Estimates, from a fitted model

compound | ML-estimated elastic constant C44 [GPa]
Mo<sub>2</sub>O<sub>7</sub>, 44
Cu<sub>0.3</sub>Pd<sub>1.7</sub>, 80
Ca<sub>2</sub>PbBrF<sub>7</sub>, 23
Mn<sub>2</sub>P<sub>2</sub>PbO<sub>8</sub>, 39
B<sub>4.222</sub>C<sub>0.99</sub>S<sub>0.01</sub>, 160
Gd<sub>2</sub>Ni<sub>2</sub>SnI<sub>6</sub>, 11
AlMg, 24
C<sub>3</sub>P<sub>4</sub>, 7.1
Y<sub>0.04</sub>Be<sub>0.142</sub>Al<sub>0.9088</sub>Pd<sub>2.9092</sub>, 80
Cs2KCoCl5, 6.8
Sb<sub>0.94</sub>As<sub>0.06</sub>, 33
Cd<sub>0.05</sub>Zn<sub>0.95</sub>Au (space group Pm-3m), 51
Cs<sub>6</sub>Cr<sub>2</sub>Se<sub>3</sub>Cl<sub>24</sub>, 5.6
KYO<sub>2</sub> (space group R-3m), 42
EuBr<sub>2</sub>, 11
NbTaV, 44